Estimated by a model fitted to DFT

According to ML-HSE06, Ca on Si's site next to Fe on Si's site in alpha-quartz SiO2 (P3221) has an E$_{b}$ for $\mathrm{Ca_{Si}}^{2-}$ + $\mathrm{Fe_{Si}}^{-}$ → ($\mathrm{Ca_{Si}}$–$\mathrm{Fe_{Si}}$)$^{3-}$ (positive = bound) of -1.72 eV.

At the estimated HSE06 level, P on the Zr site complexed with Sr on the Zr site ($\mathrm{P_{Zr}}$–$\mathrm{Sr_{Zr}}$) in baddeleyite (zirconium oxide) shows an E$_{b}$ for E$_{F}$ = E$_{v}$ + E$_{g}$/2 (positive = bound) of 1.19 eV.